# Output of a DFT surrogate for real and hypothetical materials (not first-principles results)

Within ML-HSE06, monoclinic BaBi3Te3As2 in P21/m is found to have a predicted VBM–CBM gap of 0.00 eV.

tetragonal Cd2GaTaN4 in I-42m was studied in ML-r²SCAN, where its bulk modulus K equals 153 GPa.

Within ML-r²SCAN+rVV10 with HSE06 band edges, a film of bct In(101) on tetragonal InGaSb2(100) [zincblende (110)] (remark: this method failed a lab check) is found to have an electron Schottky barrier of 0.07 eV.

Within ML-r²SCAN, amorphous SiO2/HfO2 with an oxide layer of 50% Ce and 50% Ra (remark: a learned potential made the glass; this method failed a lab check; the HfO2 is largely crystalline) is found to have a ΔVth of -0.744 V.